1. CuPtCl$_4$ (Pbam): ML-r²SCAN+rVV10 estimated E$_g$ 0.71 eV
2. Ti$_2$MnBi$_3$ (P6$_3$/mmc), (10$\bar{1}$0)-oriented surface: ML-r²SCAN surface energy γ 0.59 J/m^2
3. glassy GaSe (atomic ratio Ga:Se = 37:63): an ML model of a learned potential mass per unit volume 4.47 g/cm3
4. La$_8$Si$_5$ON$_{14}$ (P$\bar{1}$): ML-r²SCAN formation energy from the elements -1.73 eV/atom